Cu2 Mo1 Ti3(202̄1) surface (No. 164) | ML-r2SCAN meta-GGA | surface energy σ: 2.25 J/m^2
La4 Pd6 Re3 Si8 (No. 128) | ML-r2SCAN meta-GGA | modulus of rigidity: 69 GPa
amorphous Ti₀.₇₉Zr₀.₂₁O₂ | ML-r2SCAN meta-GGA (remark: a learned potential made the glass) | static dielectric constant: 30.2
S2 Te1 Zn3 (No. 9), Cu replacing Zn | an ML model of the study of a defect (r²SCAN, against HSE06's band edges) (remark: further charges may be stable) | energy of formation of the defect with the Fermi energy at the gap centre, in the growth limit that favours it: 0.11 eV
Ge1 O6 Pb1 Ti2 (No. 146) | ML-r2SCAN meta-GGA | formation energy from the elements: -2.47 eV/atom
Ti3Si13 (R-3m), (20-25) surface | ML-r2SCAN meta-GGA | surface energy σ: 1.41 J/m^2
Ge1 Rh1 Sm1(001) surface (No. 62) | ML-r2SCAN meta-GGA | electron work function: 2.64 eV
amorphous Al₀.₃₆Zr₀.₃₃Hf₀.₃₁OxNy (N/(N+O) = 0.05) | ML-r²SCAN+rVV10 (remark: a learned potential made the glass) | formation energy per atom (E_form): -3.43 eV/atom